In2AlP3 (I-4m2) was studied in ML-r²SCAN+rVV10, where its CBM effective mass equals 0.20 m0. Within ML-r2SCAN meta-GGA, a pair of Sb_Si and Si_Sb antisite defects in Sb2SiO5 (Cmc21) (charge: 0) is found to have an energy cost of swapping two nearby atoms of 2.2 eV. H diffusion via vacancies in SrSiO2(OH)2 (P212121) (ion charge: -1, path: the easiest) was studied in ML-HSE06 on a learned potential's paths, where its migration barrier equals 0.6 eV. CrTi3O8 (P6222) was studied in ML-r2SCAN meta-GGA, where its estimated band gap Eg equals 0.2 eV. Pm-3m FeRh(100) on P4/nmm AcOBr(001) was studied in ML-r²SCAN+rVV10 with HSE06 band edges (remark: this method failed a lab check), where its ΦBn equals 1.5 eV. Within ML-r2SCAN meta-GGA, WTe3 (P21/c) is found to have a ΔEf of 0.0 eV per atom. Within ML-r2SCAN meta-GGA, Zn5Au2Mg2 (C2/m) is found to have a plasma frequency ωp of 6.6 eV. Within ML-r²SCAN and HSE06, Cs3CaBrF8 (I4/mmm) is found to have an ε(0) of 8. amorphous Si43C30H27 (1.987 g/cc) was studied in ML-r2SCAN meta-GGA (remark: a learned potential made the glass), where its ε(0) equals 8. Within ML-RPBE, a Ba8Pt3As(0001) slab (R-3m) is found to have a CO adsorption energy (RPBE) of -0.4 eV. amorphous Y0.4Al0.26Hf0.23Si0.11O0.668N0.668 was studied in ML-r²SCAN+rVV10 (remark: a learned potential made the glass), where its mass per unit volume equals 5.7 g/cm^3. a ScGe contact to Si(110), with S segregated at the interface was studied in ML-r²SCAN with HSE06 band edges (remark: this method failed a lab check), where its ΦBn equals 0.4 eV.